Crystal; Space group; Case; Method; Remark; E_vac − E_VBM [eV]
cubic MgI2 (111); Fm-3m; -; ML-DFT-r2SCAN; -; 6.60
orthorhombic KNaPtTe (010); Pmmn; -; ML-DFT-r2SCAN; -; 1.93
CsBa2V4Si2N11; P4bm; (110) surface; ML-DFT-r2SCAN; -; 3.10
tetragonal AgMgOCl (210); P4/mmm; -; ML-DFT-r2SCAN; -; 5.41
tetragonal Na6U3Ge5IrO24 (100); P42/m; -; ML-DFT-r2SCAN; -; 4.98
PbSb2O6; P-31m; (0001) surface; ML-DFT-r2SCAN; -; 5.93
triclinic Li2BiSe3 (1-10); P-1; -; ML-DFT-r2SCAN; -; 5.23
triclinic In2SiAu2SeS3 (001); P-1; -; ML-r2SCAN+rVV10; -; 5.66
cubic Sn3As4 (100); P-43m; -; ML-DFT-r2SCAN; -; 5.06
monoclinic Ba2LaCu5S6 (100); C2/m; -; ML-DFT-r2SCAN; -; 3.15
monoclinic RbErO2 (010); C2/c; -; ML-DFT-r2SCAN; 4f levels left out; 3.03
wurtzite-stannite Cu2MgSnS4 (010); -; -; ML-DFT-r2SCAN; -; 5.26